Estimates for ideal, clean interfaces

Calculations on the brookite-structured TiO2(110)/Sb(0001) interface with ML-estimated r2SCAN+rVV10 (remark: this method failed a lab check: a work of adhesion's change between two substrates) yield a W_sep of 0.34 J/m².
Calculations on cubic ScSe(100) deposited on zinc-blende ZnTe(100) with ML-estimated r2SCAN+rVV10 (remark: this method failed a lab check: work of separation) yield a W_sep of 0.52 J/m².
Calculations on hexagonal Hf(0001) deposited on CsCl-type NdCd(100) with ML-estimated r2SCAN+rVV10 yield a W_sep of 2.63 J/m².
With ML-estimated r2SCAN+rVV10, we obtain for hexagonal PtSb(10-10) deposited on anti-PbCl2-type Cs2S(100) (remark: this method failed a lab check: work of separation) a W_sep of 0.52 J/m².
Calculations on the YTaO4(−111)/Sr(001) interface with ML-estimated r2SCAN+rVV10 (remark: this method failed a lab check: a work of adhesion's change between two substrates) yield a W_sep of 0.85 J/m².
Calculations on cubic BaF2(110) deposited on perovskite NdGaO3(001) with ML-estimated r2SCAN+rVV10 yield a W_sep of 0.93 J/m².
Calculations on P63mc Ru7B3(0001) on Pnma ThS2(001) with ML-estimated r2SCAN+rVV10 (remark: this method failed a lab check: work of separation) yield a W_sep of 2.55 J/m².
Calculations on zinc-blende ZnTe(111)B deposited on hexagonal CdS(0001)A with ML-estimated r2SCAN+rVV10 yield a W_sep of 1.55 J/m².
Calculations on D88 Ti5Si3(10-10) deposited on C-type Lu2O3(110) with ML-estimated r2SCAN+rVV10 (remark: this method failed a lab check: work of separation) yield a W_sep of 2.31 J/m².
Calculations on Cmc21 K2Se3(100) on F-43m ZnTe(110) with ML-estimated r2SCAN+rVV10 yield a W_sep of 0.57 J/m².
Calculations on cubic Ca(110) deposited on hexagonal NbN(10-10) with ML-estimated r2SCAN+rVV10 yield a W_sep of 2.22 J/m².
Calculations on the TiAl-ended Ti3AlN(001)/Sn(100) interface with ML-estimated r2SCAN+rVV10 (remark: this method has passed no lab check, and failed one on pairs that react) yield a W_sep of 2.18 J/m².
With ML-estimated r2SCAN+rVV10, we obtain for fcc Au(100) deposited on L12 CuAu3(110) a W_sep of 2.6 J/m².
With ML-estimated r2SCAN+rVV10, we obtain for hexagonal Tc(0001) deposited on cubic KBr(100) (remark: this method failed a lab check: work of separation) a W_sep of 0.49 J/m².
With ML-estimated r2SCAN+rVV10, we obtain for cubic LuMg(111) deposited on trigonal Ti6O(0001) a W_sep of 2.99 J/m².
Calculations on orthorhombic Ru2Si(100) deposited on fcc Pb(100) with ML-estimated r2SCAN+rVV10 yield a W_sep of 2.56 J/m².